* AlLa8Mg4YZn2 [P312]: ML-DFT-r2SCAN P-wave velocity V_P 3.6 km s⁻¹